Calculated results with some random noise added

When Si on Hf's site in HfO2 in Pca21 is calculated with approximate HSE06, the transition level above valence band (+1/0) is 0.58 eV. We ran approximate HSE06 on copper incorporated on the gallium sublattice next to interstitial hydrogen in AsGa and found that its binding energy (positive if they attract) (Fermi level at the valence band's top) is 0.67 eV. When aluminum incorporated on the gallium sublattice next to interstitial lithium in GaN is calculated with approximate HSE06, the binding energy (positive if they attract) (between neutral defects) is 0.22 eV. When Ca on Al's site next to Y on Al's site in wurtzite AlN in P63mc is calculated with approximate HSE06, the transition level below conduction band (0/-1) is 4.47 eV. We ran approximate HSE06 on oxygen incorporated on the carbon sublattice next to titanium incorporated on the silicon sublattice in 4H-CSi and found that its transition level above valence band (+2/+1) is 2.17 eV. When silicon incorporated on the aluminum sublattice next to an aluminum vacancy in α-Al₂O₃ in #167 is calculated with approximate HSE06 (remark: Si_Al–v_Al(-4) may not be converged; Si_Al–v_Al can rearrange into a lower defect; some electrons of Si_Al(-3) may be the host's own; v_Al can rearrange into a lower defect), the binding energy (positive if they attract) (Fermi level at the conduction band's bottom) is -1.21 eV. We ran approximate HSE06 on germanium incorporated on the zirconium sublattice next to nitrogen incorporated on the oxygen sublattice in monoclinic O₂Zr in #14 (remark: Ge_Zr–N_O(+5) has rearranged away from the named sites) and found that its transition level above valence band (+5/+4) is 0.89 eV. We ran approximate HSE06 on fluorine incorporated on the oxygen sublattice next to phosphorus incorporated on the silicon sublattice in low quartz (O₂Si) (remark: F_O–P_Si(+2) may not be converged) and found that its transition level above valence band (+2/0) is 3.33 eV. When F on O's site next to F on O's site in HfSiO4 in I41/amd is calculated with approximate HSE06 (remark: some electrons of F_O–F_O(-4) may be the host's own; the host may rearrange around F_O(-1)), the binding energy (positive if they attract) (F_O(-1) + F_O(-1) + 2 e⁻ → F_O–F_O(-4)) is 0.01 eV. When N on O's site next to Ti on Ga's site in β-Ga2O3 in C2/m is calculated with approximate HSE06 (remark: N_O–Ti_Ga(+5) may not be converged; the host may rearrange around N_O–Ti_Ga(+5)), the binding energy (positive if they attract) (N_O(+4) + Ti_Ga(+1) → N_O–Ti_Ga(+5)) is -1.58 eV. When aluminum incorporated on the zirconium sublattice next to an oxygen vacancy in ordered Hf₀.₅Zr₀.₅O₂ in #7 (chemically ordered alloy) is calculated with approximate HSE06, the binding energy (positive if they attract) (Al_Zr(0) + v_O(+2) → Al_Zr–v_O(+2)) is 0.91 eV. When titanium incorporated on the silicon sublattice next to interstitial hydrogen in beta-N₄Si₃ is calculated with approximate HSE06, the transition level below conduction band (-1/-2) is 1.89 eV.